Machine-learning estimates, not calculations

{"compound": "4H-SiC", "space_group": "P63mc", "system": "substitutional Cd impurity at the C site neighboring a substitutional P impurity at the C site (CdC–PC)", "method": "ML-DFT-HSE06", "remark": "shallow levels aren't counted", "(2+/+) thermodynamic transition level above the valence band edge [eV]": 0.41}